These calculated values have been blurred a little, so none is exact

{"compound": "alpha-gallium(III) nitride", "system": "Fe dopant on a Ga site complexed with an In dopant on a Ga site", "method": "approximate HSE", "(1+/0) CTL above the VBM [eV]": 0.04}
{"compound": "fluorite-type calcium fluoride", "system": "vanadium interstitial migration, +3 charge state, unpaired electrons: 2", "method": "approximate r²SCAN", "remark": "r2SCAN's barrier changed by -0.44 eV from the smaller supercell to the larger, so it may not be converged in the cell's size", "3D migration barrier [eV]": 2.56}
{"compound": "corundum (aluminum oxide)", "system": "C dopant on an Al site complexed with a C dopant on an Al site", "method": "approximate HSE", "binding energy of the complex (isolated defects minus complex) for C_Al^{1+} + C_Al^{2+} -> (C_Al–C_Al)^{3+} [eV]": 1.04}
{"compound": "ordered Hf0.5Zr0.5O2", "space_group": "Pc, No. 7", "system": "F dopant on an O site complexed with a Zr vacancy, modeled as an ordered alloy", "method": "approximate HSE", "remark": "F_O–v_Zr(+1) can rearrange into a lower defect; the host may rearrange around F_O–v_Zr(+1); F_O–v_Zr can rearrange into a lower defect; v_Zr(0) can rearrange into a lower defect; the host may rearrange around v_Zr(0); v_Zr can rearrange into a lower defect", "binding energy of the complex (isolated defects minus complex) for Fermi level at the host's own trapped hole's level [eV]": 0.58}